Estimates for ideal, clean interfaces

Crystal	Method	Remark	Work per unit area to separate the interface into two free surfaces [J/m²]
YPt3 (100)/Ba5Nb4O15 (0001)	surrogate r2SCAN+rVV10	this method failed a lab check: work of separation	1
Mg2SiO4 (010)/Rb2Se (110)	surrogate r2SCAN+rVV10	-	0.9
Pnma SrCaGe(001) on Fm-3m ZrO2(111)	surrogate r2SCAN+rVV10	-	0.8
Ru (0001)/ZnGeO3 (0001)	surrogate r2SCAN+rVV10	this method failed a lab check: work of separation	1.2
CaAg (111)/V (100)	surrogate r2SCAN+rVV10	-	2.1
NbSe2 (0001)/Na3Sb (0001)	surrogate r2SCAN+rVV10	this method failed a lab check: work of separation	0.8
PdGa (110)/BaAgSb (10-10)	surrogate r2SCAN+rVV10	this method failed a lab check: work of separation	1.4
PtSi (100)/1T'-MoTe2 (001)	surrogate r2SCAN+rVV10	-	0.8
NbPd3 (001)/Si (111)	surrogate r2SCAN+rVV10	this method failed a lab check: work of separation	3.6
Ni2Ge (001)/Cu2ZnSnS4 (001)	surrogate r2SCAN+rVV10	this method failed a lab check: work of separation	2.1
F-43m AlAs(110) on R-3m RbHoSe2(10-11)	surrogate r2SCAN+rVV10	-	0.4
HoTe (100)/CoAl (100)	surrogate r2SCAN+rVV10	-	2.9